Formula & Space group & Case & Theory & Remark & Result \\
\hline
ScB7W3 & Cmcm, orthorhombic & (130) face & ML-r²SCAN+rVV10 & - & work function Φ 4.62 eV \\
IrRuHf2 & Cmcm, orthorhombic & - & ML-GGA-PBEsol & - & intrinsic resistivity at 300 K 16.3 uOhm cm \\
cubic NbN(100) on orthorhombic Cu2GeTe3(101), coincidence cell 3 & - & - & ML-r²SCAN+rVV10 & this method failed a lab check & work of separation W_sep 1.18 J/m² \\
CaSr3F8 & Pm-3m & F vacancy & ML-HSE & further charges may be stable & (+1/0) defect level above the top of the valence band 7.34 eV \\
TiCu2K2Te4 & I-42m, tetragonal & - & ML-r²SCAN+rVV10 & - & valence-band hole effective mass 0.76 m_0 \\
TiAl4O8 & C2/m, monoclinic & (001) face, from the bulk band edges & ML-HSE & - & IP 9.52 eV \\
orthorhombic BaZnOS(110) on hexagonal Pt2Ge(10-10) & - & - & ML-r²SCAN+rVV10 & this method failed a lab check & work of separation W_sep 1.81 J/m² \\
RhNbZnIn & Pmmm & - & ML-r²SCAN & - & heat of formation -0.27 eV/atom \\
a-Ta-Si-B-O (cation ratio Ta:Si:B = 82:15:3) & - & - & ML-r²SCAN with HSE06's shift & a learned potential made the glass; this method failed a lab check & estimated optical band gap (Tauc) 4.78 eV \\
Pt2CdSc & Pmmm, orthorhombic & (110) face & ML-r²SCAN & - & surface energy γ 1.36 J/m² \\
a-Sb-Te (38 at.% Te, balance Sb) & - & - & ML-r²SCAN with HSE06's shift & a learned potential made the glass; this method failed a lab check & estimated optical band gap (Tauc) 0.34 eV \\
Ba3ScTe6 & R-3, rhombohedral & - & ML-r²SCAN & - & estimated band gap Eg 0.00 eV \\